Estimates, from a fitted model

# ML-estimated band gap [electron volts]; ML-estimated thermal conductivity κ [W/(cm K)]; ML-estimated volume per atom [Å³ per atom]; ML-estimated formation enthalpy [eV atom⁻¹]
sodium lanthanum telluride (NaLaTe3): 0.86 0.0479 32.7 -1.2
strontium tin platinum oxide (Sr2Sn0.4Pt0.6O4): 2.44 0.0151 14.18 -2.4
Rb0.5Cs0.5Br: 6.89 0.0093 40.7 -2.1
EuLiO4Si: 3.63 0.051 11.62 -3.2
FeAu3O5.8S0.2: 1.39 0.0428 13.27 -0.62
C0.85Sn0.15: 2.87 0.96 9.36 0.61
CaVNO2: 1.92 0.0357 13.03 -2.3
Sr0.5Ca0.5GaSiH: 0.74 0.0402 18.18 -0.41
NiC2S2N0.5As1.5 [C2/m, monoclinic]: 1.61 0.0383 18.79 0.14
MnC2N2Cl2: 4.56 0.0285 18.68 -0.33
neodymium copper oxide (NdCu2O5) [Pbam, orthorhombic]: 1.09 0.0363 11.68 -1.7
CoCu2O2: 1.61 0.0423 11.30 -0.9
potassium cadmium phosphide (K2CdP2): 1.45 0.0137 27.7 -0.48
thallium indium tin selenide (Tl0.71In0.9Sn0.29Se2): 1.55 0.00414 28.4 -0.55
thallium indium oxide (TlInO2): 2.38 0.0293 15.90 -1.4
Ca6Y4Ge5O22: 5.14 0.0428 13.53 -3.1